# Values estimated by a neural network for possibly hypothetical materials

ML-r2SCAN+U gives Ca₂CuFe₃O₈ in C2, monoclinic a linear pressure coefficient of Eg of -2 meV/GPa.

ML-r2SCAN+U gives Na₄NiO₃ in Cc, monoclinic a linear pressure coefficient of Eg of -3 meV/GPa.

ML-DFT (r2SCAN) predicts that NiGeV₂O₈ in C2/m, monoclinic has a linear pressure coefficient of Eg of -7 meV/GPa.

ML-DFT (r2SCAN) predicts that CdP₄ in P2₁/c, monoclinic has a linear pressure coefficient of Eg of -63 meV/GPa.